Surrogate-model predictions

Compound  Functional  Remark  Work of separation [J/m²]
hexagonal Co (10-10)/orthorhombic Si2N2O (110) interface  ML-r2SCAN+rVV10  this method failed a lab check: work of separation  1.91
orthorhombic Cs2Se3 (010)/monoclinic NdB3O6 (10-1) interface  ML-r2SCAN+rVV10  -  0.55
P63/mmc Ti3SiC2(0001) on F-43m CdTe(111)B  ML-r2SCAN+rVV10  this method failed a lab check: work of separation  2.88
cubic TbMg (111)/hexagonal Ho (0001) interface  ML-r2SCAN+rVV10  -  2.04
rhombohedral LiRhO2 (10-14)/hexagonal BN (0001) interface  ML-r2SCAN+rVV10  -  0.69
cubic AuZn (111)/trigonal SiTe2 (01-11) interface  ML-r2SCAN+rVV10  -  1.05
orthorhombic AlGaN2 (010) [wurtzite (10-10)]/rhombohedral Ga2O3 (10-11) interface  ML-r2SCAN+rVV10  -  2.19
hexagonal PdTe (0001)/trigonal SrZn2P2 (0001) interface  ML-r2SCAN+rVV10  this method failed a lab check: work of separation  1.83
cubic InP (110)/hexagonal MgMoN2 (0001) interface  ML-r2SCAN+rVV10  -  1.31
cubic ScNiBi (100)/tetragonal Cu2HgSiTe4 (001) interface  ML-r2SCAN+rVV10  -  1.92
P4mm BaTiO3(100) on P4/nmm PbClF(001)  ML-r2SCAN+rVV10  -  0.79
rhombohedral Ni3Se2 (10-11)/hexagonal MgMoN2 (10-12) interface  ML-r2SCAN+rVV10  this method failed a lab check: work of separation  1.05
monoclinic Pt6Si5 (001)/orthorhombic KAuO2 (001) interface  ML-r2SCAN+rVV10  this method failed a lab check: work of separation  0.45
cubic LaS (100)/hexagonal Be (0001) interface  ML-r2SCAN+rVV10  -  1.84
Sc (0001)/anti-CdI2-structured Nb2C (01−12) interface  ML-r2SCAN+rVV10  this method has passed no lab check, and failed one on pairs that react  3.31
cubic BaNbO3 (111)/orthorhombic V3B4 (001) interface  ML-r2SCAN+rVV10  -  2.52
trigonal TiSe2 (0001)/rhombohedral LiPb (10-11) interface  ML-r2SCAN+rVV10  -  1.25
Cmcm Pd3S(001) on Fd-3m HfW2(110)  ML-r2SCAN+rVV10  -  4.76
Fd-3m TiW(100) [bcc (100)] on P4/mmm TaRu(101)  ML-r2SCAN+rVV10  -  4.46
Cu (001)/rock salt-structured ScN (001) interface  ML-r2SCAN+rVV10  this method failed its lab check  1.58
tetragonal SrS2 (112)/monoclinic As2S3 (010) interface  ML-r2SCAN+rVV10  -  0.51
P4/mbm Mo3B2(100) on P-4m2 HgCdTe2(100) [zincblende (110)]  ML-r2SCAN+rVV10  this method failed a lab check: work of separation  1.95
cubic TbAs (100)/rhombohedral KYS2 (0001) interface  ML-r2SCAN+rVV10  this method failed a lab check: work of separation  0.25
hexagonal Tb (0001)/SiO2 (101) [P41212] interface  ML-r2SCAN+rVV10  this method failed a lab check: work of separation  3.2
orthorhombic La3TaO7 (110)/orthorhombic Ag3PS4 (010) interface  ML-r2SCAN+rVV10  -  0.95
Mo (110)/Re-terminated rhenium diboride-structured ReB2 (0001) interface  ML-r2SCAN+rVV10  this method has passed no lab check, and failed one on pairs that react  6.46
R32 Ni3Se2(01-12) on P63/m Ti3Se4(11-20)  ML-r2SCAN+rVV10  -  0.87
orthorhombic BaSiO3 (001)/orthorhombic GeS (100) interface  ML-r2SCAN+rVV10  -  0.52
rhombohedral Al2O3 (11-23)/cubic RbI (100) interface  ML-r2SCAN+rVV10  -  0.74
I4/m Nb5Te4(100) on Pm-3m NdCd(110)  ML-r2SCAN+rVV10  -  1.09
Fm-3m LaS(100) on I-42d AgAlSe2(101)  ML-r2SCAN+rVV10  this method failed a lab check: work of separation  1.03
Pmmn CuTe(001) on Immm RbO(011)  ML-r2SCAN+rVV10  this method failed a lab check: work of separation  0.3